compound  symmetry  system  method  remark  result
a-HfO₂–YTi interface  -  -  ML-DFT (r2SCAN)  a learned potential made the glass; this method failed a lab check  effective work function 3.30 eV
C₆H₈O₄Ca  P2/c, No. 13  -  ML-r2SCAN+rVV10  -  hole mass 4.8 m_e
Ba3Rh2Bi3  I4/mmm  -  ML-r2SCAN+rVV10  -  shear modulus 18.7 GPa
amorphous SiO₂/HfO₂ with a mixed-oxide dipole layer (75% U, 25% In)  -  -  ML-DFT (r2SCAN)  a learned potential made the glass; this method failed a lab check; the HfO2 is largely crystalline  threshold shift -0.174 V
Li₁₆Nb₃S₁₁  R3̄m, No. 166  -  ML-hybrid DFT (HSE06)  -  predicted band gap 0.89 eV
Cr (elemental chromium)  Im3̄m, No. 229  dilute La dopant  ML-DFT (r2SCAN)  -  heat of solution from its element 4.81 eV
amorphous Ta0.9Sr0.1S1.71N0.43 on InP  -  -  ML-r2SCAN with hybrid band edges  a learned potential made the glass; this method failed a lab check  electron barrier 1.34 eV
Cu₄IrTa  P3m1, No. 156  -  ML-DFT (r2SCAN)  -  bulk modulus 213 GPa
amorphous Ta17Se83  -  -  ML-r2SCAN+D3  a learned potential made the glass  formation energy -0.31 eV/atom
β-Al0.25In0.25Ga1.5O3/β-Al1.5In0.5O3 on β-Al0.5In0.5GaO3(010)  -  -  an ML model of a dielectric-dependent hybrid + SOC  this method failed a lab check  hole barrier from the first layer into the second 0.28 eV
CuInO₂(112̄0) deposited on ZrMo₂(100)  -  -  ML-r2SCAN+rVV10  this method failed a lab check  work of separation 3.72 J/m²
Hf₆NbPdTi₂  P1̄, No. 2  (101̄) facet  ML-DFT (r2SCAN)  -  surface energy 1.94 J/m2
Ca₂O₉Pb₂SnSr  Cc, No. 9  -  ML-r2SCANh  -  static dielectric constant 18.9
TiMoO4F2  Pc  -  ML-r2SCAN+rVV10  -  formation energy -2.80 eV/atom
CoLu3Te6  P-31c  -  ML-DFT (r2SCAN)  -  bulk modulus 38.3 GPa
Ti₅₆Ta₂₃C₂₁ amorphous alloy (at.%)  -  -  ML-DFT (r2SCAN)  a learned potential made the glass  density 7.87 g/cm³
ZrN(100) deposited on LaSb(100)  -  -  ML-r2SCAN+rVV10  this method failed a lab check  work of separation 1.19 J/m²
BiSe₅Sr₂Y  Cm, No. 8  Sr-on-Y antisite defect, at the defect's most favorable μ limit  ML-r2SCAN+rVV10 with HSE06 band edges  further charges may be stable  formation energy with Fermi level in mid gap -0.03 eV
a-Zn₀.₈Si₀.₂O₀.₈₇N₀.₂₂ gate dielectric on GaN  -  -  ML-r2SCAN with hybrid band edges  a learned potential made the glass; this method failed a lab check  electron barrier 0.25 eV
Co₄F₇S₅  Pnn2, No. 34  -  ML-r2SCAN+rVV10  -  shear modulus 28.0 GPa
KO₈  Fddd, No. 70  -  ML-DFT (r2SCAN)  -  plasma energy in r2SCAN 0.99 eV
CaMg₁₄O₁₆V  Pmmm, No. 47  -  ML-r2SCAN+U  -  shear modulus 126 GPa
AgBr₄RbTl₂  Cmcm, No. 63  -  ML-r2SCAN+rVV10  -  shear modulus 6.1 GPa
BBiS₄Sr  P2₁/m, No. 11  -  ML-DFT (r2SCAN)  -  electronic permittivity 7.14